Estimated by a model fitted to DFT

Task: estimate the surrogate HSE result for the (F_O–In_Be) defect complex in bromellite (beryllium oxide).
Answer: E_bind (F_O′ + In_Be′ -> (F_O–In_Be)′′, positive means attraction) 2.9 eV

Q: What does surrogate HSE give for the (Sb_Zr–Zn_Zr) defect complex in ordered Hf0.5Zr0.5O2 in #7 (long-range-ordered alloy) (remark: shallow levels aren't counted)?
A: The (−4/−3) charge transition level above the VBM is 5.55 eV.

Task: estimate the ML-predicted HSE result for the (Ni_Ga–Si_O) defect complex in monoclinic gallium(III) oxide.
Answer: E_bind (Ni_Ga′ + Si_O^•••• -> (Ni_Ga–Si_O)^•••, positive means attraction) 2.63 eV

Task: estimate the ML-HSE result for Mg migration by the interstitial mechanism in SiC in P63mc (4H, charge +2).
Answer: migration barrier 2.23 eV

Q: What does ML-estimated HSE give for the (Zn_In–N_i) defect complex in cubic indium(III) oxide?
A: The E_bind (Fermi level in the middle of the gap, positive means attraction) is 1.73 eV.

Q: What does estimated HSE give for Cd on Al's site next to interstitial Fe in theta-Al2O3 in C2/m (remark: shallow levels aren't counted)?
A: The (+1/+2) charge transition level above the VBM is 1.14 eV.

Task: estimate the ML-predicted HSE result for the (Mg_La–O_i) defect complex in A-type lanthana (remark: shallow levels aren't counted).
Answer: (−3/−1) charge transition level above the VBM 2.32 eV

Task: estimate the surrogate HSE result for Te_i diffusion in rutile germania (net charge 0).
Answer: migration barrier 0.82 eV

Q: What does surrogate HSE give for F on O's site next to interstitial K in α-quartz SiO2 in P3221?
A: The E_bind (neutral defects, positive means attraction) is 4.34 eV.

Task: estimate the ML-HSE result for the (C_O–S_O) defect complex in zinc oxide (remark: shallow levels aren't counted).
Answer: (+1/+2) charge transition level above the VBM 1 eV

Q: What does surrogate HSE give for Cu on Mg's site next to interstitial N in MgO in Fm-3m (remark: shallow levels aren't counted)?
A: The (0/+1) charge transition level above the VBM is 2.18 eV.

Task: estimate the estimated HSE result for the (O_C–Ni_i) defect complex in carbon in #227.
Answer: E_bind (O_C^× + Ni_i^• -> (O_C–Ni_i)^•, positive means attraction) 2.35 eV